Surrogate-model predictions

Pm-3m ScRh3(111) on I4/mcm CuAl2(110); estimated r2SCAN+rVV10; ideal work of separation: 4.42 J/m^2